Read every value below as a machine-learned estimate of what the stated method would give, not as a calculation or measurement. Some random noise has been added.

Applied to CaF2(111) (fluorite structure) coated with Os(0001), with Cr at an areal density of 6.7 nm^-2 at the boundary (remark: this method failed a lab check: a work of adhesion's change between two substrates), surrogate r2SCAN+rVV10 gives the impurity-modified work of separation as about 1.0 J/m2.
Estimated relaxed separation work for N-ended ε-Fe2N-type Ta2N(11-21) coated with AgMg(110), with H at a coverage of 0.43 ML at the boundary (remark: not checked against measurements) (surrogate r2SCAN): about 1.4 J/m².
In surrogate r2SCAN+rVV10, the work of separation after relaxation associated with the In(101)/lithium niobate-type LiNbO3(11-20) junction incorporating 3.7 atoms/nm² of Cl (remark: this method failed a lab check: a work of adhesion's change between two substrates) is 0.7 J/m².
The surrogate r2SCAN+rVV10 value of the work of separation for WC-ended W2C(110) (ζ-Fe2N structure) coated with RuAl(110), with a sheet density of 1.3e15 C atoms per cm² at the boundary (remark: this method has passed no lab check, and failed one on pairs that react) is about 3.2 J/m2.
Note on an interface holding F at 1.33 monolayer coverage between Bi(0001) and WO3(001) (monoclinic tungsten trioxide structure) (remark: not checked against measurements): relaxed film-substrate work of separation with surrogate r2SCAN is 0.4 J/m2.
With surrogate r2SCAN, the relaxed work of adhesion for the Sb(0001)/ruthenium diboride-type RuB2(110) interface with 1.25 ML of C (remark: not checked against measurements) is 0.7 J/m².
For the Pd(111)/wurtzite-type ZnO(10-10) stack with a sheet density of 4.0e14 Mg atoms per cm² between the layers (remark: this method failed a lab check: a work of adhesion's change between two substrates), the separation energy per unit area (after relaxation, impurity kept on the side that minimizes the energy) expected from surrogate r2SCAN+rVV10 is about 2.2 J/m2.
The surrogate r2SCAN film-substrate work of separation (including relaxation, with the impurity remaining on the surface where it is more stable) for the interface between Pd(001) and polar orthorhombic hafnia-type HfO2(210) containing C at an areal density of 7.0 nm^-2 (remark: not checked against measurements) is 0.6 J/m².
Checked the surrogate r2SCAN film-substrate work of separation (including relaxation, with the impurity remaining on the surface where it is more stable) for a layer of Ir(111) on a substrate of Pt-ended PtCoO2(0001) (delafossite structure) with 6.3e14 atoms/cm² of H sandwiched between them (remark: not checked against measurements) and got 3.28 J/m².
Evaluating the relaxed work of separation for the Cu3Au(111)/Co2Si-type Ni2Si(101) interface after the addition of 4.2e14 atoms/cm² of B (remark: not checked against measurements) with surrogate r2SCAN gives about 2.45 J/m².
For TiAl(101) on LiCl(110) (rock salt structure) with H at a coverage of 0.19 ML between them (remark: this method failed a lab check: a work of adhesion's change between two substrates), we find the surrogate r2SCAN+rVV10 relaxed work of adhesion to be 0.86 J/m².
In this work, the interfacial work of separation for the interface between Mo(110) and Ti-ended TiB2(0001) (aluminium diboride structure) containing a sheet density of 1.2e15 C atoms per cm² (remark: not checked against measurements) at the surrogate r2SCAN level is about 6.80 J/m2.
